Please note that all values here are machine-learned estimates of the indicated method's results, not actual calculations or measurements. Some random noise has been added.

Checked the surrogate r²SCAN+rVV10 relaxed work of separation (cost per unit area of detaching the film, with the impurity on the more favourable face) for the Ir(001)/wurtzite-structured ZnO(101̄0) interface after the addition of 0.29 ML of hydrogen (remark: this method failed a lab check: a work of adhesion's change between two substrates) and got 1.9 J/m^2.
Applied to TiO2-terminated cubic perovskite-structured SrTiO₃(001) coated with Ni(001), with 6.6e14 atoms/cm² of carbon at the boundary (remark: this method failed a lab check: a work of adhesion's change between two substrates), surrogate r²SCAN+rVV10 gives the relaxed interfacial work of separation as about 1.0 J/m^2.
The value we adopt for the surrogate hybrid DFT (HSE06) binding energy (positive if they attract) (between neutral defects) of the H–Br complex (H$_{F}$–Br$_{F}$) in cubic CaF$_2$ is -0.2 eV.
For molybdenum at an interstitial site at the Si(111) face beneath a layer of Zr (remark: an idealized interface), the surrogate DFT (r2SCAN) segregation energy per dopant atom is -3.51 eV.
With surrogate DFT (r2SCAN), the dopant segregation energy (best interface site relative to the semiconductor interior, negative if the interface is preferred) for aluminum on the Si sublattice at the plane of contact between ScPt₃ and Si(001) (remark: an idealized interface) is -2.0 eV.
Turning to the Sc_i defect in the interfacial region of PtGe/Si(001) (remark: an idealized interface), the surrogate DFT (r2SCAN) bulk-to-interface transfer energy (dopant energy at the best interface site minus that in the semiconductor) amounts to -2.4 eV.
Turning to the bismuth-on-Si substitution sitting between the RhGa film and the Si(111) surface (remark: an idealized interface), the surrogate DFT (r2SCAN) interfacial segregation energy amounts to about -1.59 eV.
In the surrogate DFT (r2SCAN) description of Pd(001) deposited over 2/3 ML of nitrogen on fluorite-structured CdF₂(111) (remark: not checked against measurements), the relaxed work of adhesion is 0.4 J/m^2.
With exchange and correlation described by surrogate DFT (r2SCAN), the bulk-to-interface transfer energy (dopant energy at the best interface site minus that in the semiconductor) for an interface between WB₂ and Si(111) containing lithium at an interstitial site (remark: an idealized interface) is -1.3 eV.
Here the binding energy (energy cost of separating the pair) for neutral defects for Y on Si's site next to interstitial vanadium in diamond cubic Si (Fd-3m) is given by surrogate hybrid DFT (HSE06) as about 2.2 eV.
This section concerns Cu(111) bonded to paratellurite-structured TeO₂(101) with sulfur at 0.56 monolayer coverage in between (remark: this method failed a lab check: a work of adhesion's change between two substrates), whose relaxed separation work in surrogate r²SCAN+rVV10 is 0.3 J/m^2.
Surrogate hybrid DFT (HSE06) binding energy (positive if they attract) (between neutral defects) for the Ni-S pair (Ni_Si–S_i) in Si: 1.76 eV.
Next is Ni(111) in contact with Si₃N₄(0001) (α-silicon nitride type) across an interface containing 1.9 atoms of oxygen per square nanometre (remark: not checked against measurements), where surrogate DFT (r2SCAN) puts the relaxed separation energy per unit area at 2.1 J/m^2.
Note on Al on Ge's site next to interstitial Pd in diamond-cubic Ge (Fd-3m): binding energy (positive if they attract) (between neutral defects) with surrogate hybrid DFT (HSE06) is 1.4 eV.
What does surrogate hybrid DFT (HSE06) give for the binding energy of the complex (positive if bound) for neutral pair from neutral constituents of C on Ge's site next to Se on Si's site in zinc-blende SiGe (F-43m, an ordered alloy)? 0.8 eV.
